Throughout this document, values are a machine-learned model's estimates of what the named functional would produce, not calculations or measurements. Some random noise has been added.

The table lists the ML-estimated DFT-r2SCAN interfacial dopant segregation energy for substitutional Ga at the interface that Si(100) forms with PtGe$_2$ (remark: an idealized interface) as about -0.86 eV.
Going by ML-estimated DFT-HSE06, the binding energy (positive if they attract) (between neutral defects) for a substitutional vanadium impurity next to a substitutional yttrium impurity in diamond-cubic Ge (Fd3̄m, no. 227) should be about 2.7 eV.
Note that the ML-estimated DFT-HSE06 binding energy (positive if they attract) (between neutral defects) for the Al–N complex (AlHf–NO) in monoclinic HfO2 is about 1.1 eV.
With exchange and correlation described by ML-estimated DFT-HSE06, the pair binding energy for neutral pair from neutral constituents (positive means attraction) for In on Si's site next to interstitial F in zinc-blende SiGe (F-43m, an ordered alloy) is 1.01 eV.
If you need the segregation energy for the P-on-Ge substitution at the Ir$_2$Si/Ge(110) interface (remark: an idealized interface), ML-estimated DFT-r2SCAN gives -1.6 eV.
We consider an interface holding 0.59 ML of S between Au(001) and scheelite-structured LiYF$_4$(112) (remark: not checked against measurements), for which the ML-estimated DFT-r2SCAN relaxed interfacial work of separation is about 0.08 J/m2.
